Learned estimates of DFT results for real and hypothetical materials:

Q: What does ML-r2SCAN, quasi-harmonic to first order give for tetragonal ScNb2N4 (space group P-421m)?
A: The mean linear thermal expansion at 300 K by r2SCAN is 8.0 10⁻⁶/K.

Q: What does an ML model of the study of adsorption in HSE06+D4 (starting from r2SCAN+rVV10's structures) give for the (0001) surface of BaCuPt2P2 (space group P63/mmc)?
A: The adsorption energy of CO by HSE06+D4 is -1.07 eV.

Task: estimate the ML-GGA-PBEsol result for Mn2Cr2SnB2 (space group Pa-3).
Answer: predicted band gap 0.00 eV

Q: What does ML-r²SCAN give for monoclinic Ca3Hg4Ga2 (space group C2/m)?
A: The predicted band gap is 0.00 eV.

Task: estimate the ML-r2SCAN+rVV10 with HSE06 band edges result for interstitial K in KYTe2 (space group R-3m) (in the growth that favours it most) (remark: further charges may be stable).
Answer: formation energy with Fermi level in mid gap 0.90 eV

Q: What does ML-r²SCAN give for scheelite-type RaMoO4?
A: The mean electron mass is 2.9 m_e.

Task: estimate the ML-r²SCAN result for amorphous Si81Ti19 oxide (remark: a learned potential made the glass).
Answer: formation energy -2.94 eV/atom

Task: estimate the ML-r²SCAN result for the (210) surface of Be4GeN4 (space group P-43m).
Answer: ionization energy 5.38 eV

Q: What does ML-r²SCAN give for Cu alloyed with O (T = 750 K)?
A: The free energy of segregation to grain boundaries is -0.81 eV.

Task: estimate the ML-BEEF-vdW, on RPBE's structures result for the (111) facet of orthorhombic MgIr2C2 (space group Fddd).
Answer: adsorption energy of N by BEEF-vdW -0.28 eV

Task: estimate the ML-r2SCAN+rVV10 result for I4/mmm VNi3(001) on Pm-3m NiAl(110) (remark: this method failed a lab check).
Answer: work of separation 4.42 J/m²

Q: What does ML-r2SCAN+rVV10 give for the (001) facet of orthorhombic CsSnPS4 (space group Pnma)?
A: The ionization energy is 4.75 eV.

Q: What does ML-r2SCAN+rVV10 give for the RuAl(110)/1L-MoSe2 junction?
A: The unrelaxed work of separation is 1.36 J/m².

Task: estimate the ML-r2SCAN with HSE06 band edges result for Co on Hf's site in SrHfO3 (space group Pnma) (remark: further charges may be stable).
Answer: transition level above valence band (0/-1) 1.72 eV

Q: What does ML-r²SCAN give for orthorhombic Al2OsH6 (space group C2221)?
A: The bulk modulus is 72 GPa.

Task: estimate the ML-GGA-PBEsol result for tetragonal ordered Na4.5Li1.5N (space group P-4).
Answer: bulk modulus 12.1 GPa